Predictions of a model fitted to DFT for materials that may not exist (not first-principles results).

Formula, Space group, Functional, Result
ZnAl2O4, P42/mbc, ML-HSE06, clamped-ion dielectric permittivity ε(∞) 3.15
Al2GeO5, P-1, ML-r2SCAN, electronic contribution to the dielectric constant from r2SCAN 3.18
Cd3Al2SeS5, R3, ML-r2SCAN, clamped-ion dielectric permittivity ε(∞) 4.99
CeTh7O16, C2/m, ML-r2SCAN, electronic contribution to the dielectric constant from r2SCAN 4.87
LiZnAlF6, P-31c, ML-HSE06, clamped-ion dielectric permittivity ε(∞) 2.06
Rb2HgO2, I4/mmm, ML-HSE06, clamped-ion dielectric permittivity ε(∞) 2.85
LaZn2Cr3S8, R-3m, ML-r2SCAN and HSE06, clamped-ion dielectric permittivity ε(∞) 7.08
SrGa2Te4, Fddd, ML-HSE06, clamped-ion dielectric permittivity ε(∞) 7.54